Estimates, from a fitted model

Columns: ML-estimated bulk modulus K [GPa]; ML-estimated volume per atom [Å³]; ML-estimated melting temperature [kelvins]; ML-estimated Debye θ [kelvins]
Br2Xe = 8.9, 38.1, 351, 102
Dy2BaAl2O7 (space group #139) = 167, 11.89, 2065, 531
YTi0.6Mn0.4O3 = 167, 11.79, 2013, 519
In2Sn3Sb12Te21Se3 = 36.2, 31.2, 803, 173
VScN4 = 194, 9.76, 1697, 683
Te2Pd0.9Au0.1 (space group P-3m1) = 63, 24.1, 996, 207
Sr3Ta2NiO9 = 160, 12.65, 2392, 442
ordered CrGa0.5Al0.5 (space group #194) = 126, 13.71, 1426, 461
Sc2Ir2O7 = 222, 10.87, 1887, 448
Ga2MoF12 = 26.5, 12.79, 606, 344
K2CrS4 = 17.3, 26.9, 850, 208
YPt3O = 196, 15.81, 1892, 252
Sb5O6 = 30.6, 17.34, 1001, 263
Fe1.87Mg0.13SiO4 = 144, 10.81, 1597, 526
LiP4O10 = 39.4, 12.36, 885, 456
CaBiO2Br (space group I4/mmm) = 46.1, 19.95, 1328, 219
RuTaO4 = 254, 11.03, 1884, 477
Dy2Ir2Se7 = 89, 21.2, 1622, 229
Co2.89Ni0.11O4 (space group #227) = 216, 9.39, 1840, 518
Co(ClO3)2 = 23.1, 14.03, 488, 274
Zr3CrSi = 125, 18.68, 1850, 333
Nb0.02Fe0.98Ir (space group #221) = 244, 13.34, 1969, 346
Zr0.9Sc0.1B2 = 232, 10.28, 3292, 921
NiMoP2 = 187, 13.30, 1694, 528
Lu3Nb3Sn2O16 = 171, 12.01, 1974, 423
NaCrSi1.88Ge0.12O6 = 132, 10.50, 1788, 692
HfLaFe7 = 114, 15.13, 1582, 312
PdMgO2 = 152, 10.78, 1890, 515
La0.1Pb0.9MnO3 = 107, 12.17, 1411, 346
InCO3 (space group #167) = 99, 11.68, 1397, 411
Mo3Sb2.27Te4.73 = 54, 24.8, 1398, 210
CrBi3TeBr10 = 17.1, 32.8, 675, 127